non-crystalline Te-Hf-O (cation ratio Te:Hf = 60:40) was studied in ML-r2SCAN+rVV10 (remark: a learned potential made the glass), where its formation energy equals -2.12 eV/atom. Within ML-r²SCAN, a-W-B (18 at.% B, balance W) (remark: a learned potential made the glass) is found to have a formation energy of 0.23 eV/atom. Within ML-r2SCAN+rVV10, amorphous Hf87Fe10La3 oxide (remark: a learned potential made the glass) is found to have a formation energy of -3.61 eV/atom. Within ML-r2SCAN+rVV10, non-crystalline lead zirconium oxide (Zr/(Pb+Zr) = 0.3) (remark: a learned potential made the glass) is found to have a formation energy of -2.13 eV/atom. Within ML-r2SCAN+rVV10, non-crystalline tellurium magnesium zirconium oxide (Mg/(Te+Mg+Zr) = 0.38, Zr/(Te+Mg+Zr) = 0.14) (remark: a learned potential made the glass) is found to have a formation energy of -2.09 eV/atom. non-crystalline bismuth titanium tungsten oxide (Ti/(Bi+Ti+W) = 0.28, W/(Bi+Ti+W) = 0.12) was studied in ML-r2SCAN+rVV10 (remark: a learned potential made the glass), where its formation energy equals -2.09 eV/atom. amorphous Si67Nb33 oxynitride with 20% N was studied in ML-r2SCAN+rVV10 (remark: a learned potential made the glass), where its formation energy equals -2.48 eV/atom. non-crystalline niobium yttrium oxide (Nb0.79Y0.21O2.29) was studied in ML-r2SCAN+rVV10 (remark: a learned potential made the glass), where its formation energy equals -3.06 eV/atom. non-crystalline Ta-Sb-Si (25 at.% Sb and 15 at.% Si, balance Ta) was studied in ML-r2SCAN+rVV10 (remark: a learned potential made the glass), where its formation energy equals -0.05 eV/atom. Within ML-r2SCAN+rVV10, a-Co-Si-Ni (21 at.% Si and 12 at.% Ni, balance Co, ρ = 2.982 g/cm³) (remark: a learned potential made the glass) is found to have a formation energy of 0.17 eV/atom. non-crystalline Ge-Te-Si (27 at.% Te and 26 at.% Si, balance Ge) was studied in ML-r2SCAN+rVV10 (remark: a learned potential made the glass), where its formation energy equals 0.13 eV/atom. amorphous Sn42In33Si25 oxide was studied in ML-r2SCAN+rVV10 (remark: a learned potential made the glass), where its formation energy equals -2.05 eV/atom. non-crystalline B3C7 (ρ = 2.084 g/cm³) was studied in ML-r2SCAN+rVV10 (remark: a learned potential made the glass), where its formation energy equals 0.47 eV/atom. amorphous Y74Ta19Ti7 oxide was studied in ML-r2SCAN+rVV10 (remark: a learned potential made the glass), where its formation energy equals -3.69 eV/atom. Within ML-r2SCAN+rVV10, amorphous Nb66Ti34 oxide (remark: a learned potential made the glass) is found to have a formation energy of -2.98 eV/atom. Within ML-r2SCAN+rVV10, non-crystalline HfAlON (23.3 at.% Hf, 17.5 at.% Al, 32 at.% O and 27.2 at.% N) (remark: a learned potential made the glass) is found to have a formation energy of -2.57 eV/atom. non-crystalline tin gallium oxide (Sn0.83Ga0.17O1.915) was studied in ML-r2SCAN+rVV10 (remark: a learned potential made the glass), where its formation energy equals -1.77 eV/atom. non-crystalline La-doped Bi2O3 (20 cation % La) was studied in ML-r2SCAN+rVV10 (remark: a learned potential made the glass), where its formation energy equals -1.76 eV/atom. Within ML-r2SCAN+rVV10, non-crystalline silicon aluminum magnesium titanium oxide (Al/(Si+Al+Mg+Ti) = 0.37, Mg/(Si+Al+Mg+Ti) = 0.13, Ti/(Si+Al+Mg+Ti) = 0.03) (remark: a learned potential made the glass) is found to have a formation energy of -3.05 eV/atom. Within ML-r²SCAN, non-crystalline Co-O-Ni (30 at.% O and 5 at.% Ni, balance Co) (remark: a learned potential made the glass) is found to have a formation energy of -0.42 eV/atom. Within ML-r2SCAN+rVV10, non-crystalline lanthanum zinc oxide (Zn/(La+Zn) = 0.47) (remark: a learned potential made the glass) is found to have a formation energy of -2.78 eV/atom. non-crystalline Te-Ni-Pb (12 at.% Ni and 7 at.% Pb, balance Te) was studied in ML-r2SCAN+rVV10 (remark: a learned potential made the glass), where its formation energy equals 0.01 eV/atom. Within ML-r2SCAN+rVV10, non-crystalline hafnium titanium aluminum oxide (Hf0.82Ti0.11Al0.07O1.965) (remark: a learned potential made the glass) is found to have a formation energy of -3.66 eV/atom. a-W-Y (35 at.% Y, balance W) was studied in ML-r²SCAN (remark: a learned potential made the glass), where its formation energy equals 0.44 eV/atom. Within ML-r²SCAN, a-Ni-Fe-Cu (34 at.% Fe and 9 at.% Cu, balance Ni) (remark: a learned potential made the glass) is found to have a formation energy of 0.07 eV/atom. non-crystalline Se-Sb-Hf-Te (31 at.% Sb, 24 at.% Hf and 12 at.% Te, balance Se) was studied in ML-r2SCAN+rVV10 (remark: a learned potential made the glass), where its formation energy equals -0.63 eV/atom. Within ML-r2SCAN+rVV10, amorphous Ti52Pb48 oxide (remark: a learned potential made the glass) is found to have a formation energy of -2.55 eV/atom. a-Fe-P-Ti (15 at.% P and 10 at.% Ti, balance Fe) was studied in ML-r²SCAN (remark: a learned potential made the glass), where its formation energy equals -0.14 eV/atom. amorphous Ti64Hf36 oxide was studied in ML-r2SCAN+rVV10 (remark: a learned potential made the glass), where its formation energy equals -3.46 eV/atom. Within ML-r2SCAN+rVV10, non-crystalline zirconium aluminum titanium oxide (Al/(Zr+Al+Ti) = 0.26, Ti/(Zr+Al+Ti) = 0.25) (remark: a learned potential made the glass) is found to have a formation energy of -3.47 eV/atom. amorphous Al51Se49 oxide was studied in ML-r2SCAN+rVV10 (remark: a learned potential made the glass), where its formation energy equals -2.08 eV/atom. amorphous Si54Cr27P19 oxide was studied in ML-r2SCAN+rVV10 (remark: a learned potential made the glass), where its formation energy equals -2.60 eV/atom.